A fitted model's guesses for real and hypothetical materials:

When glassy Mg0.19B0.6N0.11H0.1 (2.339 g/cm3) is calculated with ML-r2SCAN+rVV10 (remark: a learned potential made the glass), the E is 214 GPa.